| Compound | Symmetry | Theory | Bare intraband plasma frequency ħω_p [eV] |
|---|---|---|---|
| NiPd3Cu12 | P4/mmm | ML-r²SCAN | 6.6 |
| CaAu8Bi3 | Pnma | ML-r²SCAN | 3.2 |
| YNiIn4Ga | P4/mmm | ML-r²SCAN | 5.5 |
| Y2Mg3Cu9 | C222 | ML-r²SCAN | 4.7 |
| CuNb2Te4 | Pm | ML-r²SCAN | 2.1 |
| Sc6Ru5Pd | Immm | ML-r²SCAN | 5.8 |
| Hf2GeC | P63/mmc | ML-r²SCAN | 5.2 |
| V5Co12Si8Mo10 | P-1 | ML-r²SCAN | 2.0 |
| ScMgPtCo | F-43m | ML-r²SCAN | 3.9 |
| BaAg2Sn | Fm-3m | ML-r²SCAN | 3.5 |
| La2As2Pd | R-3m | ML-r²SCAN | 1.3 |
| Y8CNi4S3 | R-3m | ML-r²SCAN | 2.4 |
| CaIrCu4 | Pmma | ML-r²SCAN | 3.8 |
| Fe4C3 | Pnma | ML-r²SCAN | 2.2 |
| VPdIn | P-62c | ML-r²SCAN | 2.7 |
| La2Pd4Sn3 | Cmce | ML-r²SCAN | 2.9 |
| La12BiSb7TeS3 | P-6m2 | ML-r2SCAN+rVV10 | 2.4 |
| Ca2Cu4Zn3In | P-4m2 | ML-r²SCAN | 5.8 |
| Ca3Sc5Cu3P2Au4 | Cm | ML-r²SCAN | 2.6 |
| CuNb2Se4 | Pm | ML-r²SCAN | 2.1 |
| La5SiAt4 | I4/m | ML-r2SCAN+rVV10 | 3.1 |
| Y6BiAs4 | Cmcm | ML-r2SCAN+rVV10 | 2.1 |
| AsPdO3 | R-3c | ML-r²SCAN | 2.5 |
| Ta3B2Te | P6_3/mmc | ML-r²SCAN | 3.8 |